Estimates from a network trained on simulations for possibly hypothetical materials (not simulated directly):

We ran ML-r2SCAN on ScPdS (space group P-62m) and found that its highest phonon frequency is 340 cm-1.